According to ML-r2SCAN+rVV10 with HSE06 band edges, Fm-3m CaSe (100) grown on R-3m Bi2Te2Se (0001) has a valence offset (film less substrate) of 0.17 eV.
At the ML-DFT (r2SCAN) level, the Au host with Mn solute at T = 800 K shows a free energy of segregation to grain boundaries of -0.05 eV.
According to ML-r2SCAN+rVV10, glassy lanthanum aluminum oxynitride (Al/(La+Al) = 0.14, N/(N+O) = 0.25) (remark: a learned potential made the glass) has a Young's modulus of 76 GPa.
According to ML-r2SCAN+U, VMo2S4 (C2/m, no. 12) (remark: without LO-TO splitting) has a highest zone-center phonon frequency of 409 cm⁻¹.
At the ML-r2SCAN+rVV10 level, glassy aluminum silicon hafnium oxynitride (Si/(Al+Si+Hf) = 0.28, Hf/(Al+Si+Hf) = 0.23, N/(N+O) = 0.12) (remark: a learned potential made the glass) shows a density of 4.67 g/cm³.
According to ML-r2SCAN+rVV10, FrLiMnS2 (P21) has a hole mass of 4.9 m_e.
At the ML-DFT (r2SCAN) level, glassy germanium aluminum oxynitride (Al/(Ge+Al) = 0.46, N/(N+O) = 0.17) (remark: a learned potential made the glass) shows a predicted gap with tail states of 3.03 eV.
According to ML-DFT (r2SCAN), ZrMn5Ga7 (Imm2, no. 44) has a shear modulus of 61 GPa.
At the ML-GW (G₀W₀@r2SCAN) level, CaPb2F12 (P-4m2, no. 115) shows a predicted band gap of 5.69 eV.
According to ML-DFT (r2SCAN), ScSiS (P4/nmm, no. 129) has a shear modulus of 66 GPa.
At the ML-r2SCAN with HSE06 band edges level, Al on Mg's site in Mg5Se4S (Immm) (in the growth that favours it most) (remark: further charges may be stable) shows a formation energy with Fermi level in mid gap of 0.15 eV.
At the ML-HSE06 with spin–orbit coupling level, the In0.25Al0.625Ga0.125Sb–In0.375Al0.625As0.125Sb0.875 heterointerface on GaSb(001) (remark: this method failed a lab check) shows a hole barrier from the first layer into the second of 0.06 eV.